ML estimates for known or invented materials (not first-principles results).

| formula | space group | case | theory | remark | result |
|---|---|---|---|---|---|
| Ge₄Se₃O | P1̄, triclinic | O_Se–Se_O double antisite, charge: 0 | ML-r²SCAN+rVV10 | - | antisite pair formation energy (nearby sites) 1.1 eV |
| TlSbTeO₆ | Imma, orthorhombic | (110)-oriented surface, from the bulk band edges | ML-HSE06 | - | ionization potential (IP) 7.6 eV |
| amorphous Sn24S34Te42 | - | - | ML-r²SCAN+rVV10 | a learned potential made the glass | formation energy E_f -0.1 eV per atom |
| Sr₃InSbO₆ | Cc, monoclinic | (010)-oriented surface, from the bulk band edges | ML-r2SCAN | - | ionization potential (IP) 3.6 eV |